Learned estimates of DFT results for materials that may not exist (not first-principles results)

compound, symmetry, functional, formation energy [eV per atom]
Al10MgO16, "R3m, no. 160", ML-r2SCAN+rVV10, -3.33
BiSn2In9, "P4/mmm, no. 123", ML-r2SCAN, 0.07
Sr2Nb5ZnNi2Ge4, P-42m, ML-r2SCAN, -0.44
C16H12N8Zn, P1, ML-r2SCAN+rVV10, 0.07
NbMn3Yb3O13, "P2_1, no. 4", ML-r2SCAN, -2.74
Ni3Co3S8, R-3m, ML-r2SCAN, -0.50
Zr3AuO6, "R-3, no. 148", ML-r2SCAN, -3.04
TaHfC4, "C2/m, no. 12", ML-r2SCAN+rVV10, -0.38
chromium phosphide, "P4/nmm, no. 129", ML-r2SCAN+rVV10, -0.33
Nb2VAuN, P4/mmm, ML-r2SCAN, -0.67
Yb2VAg3PtN8, P2/m, ML-r2SCAN, -0.28
AlGaNi2Fe2Mn2, "P-4m2, no. 115", ML-r2SCAN, -0.24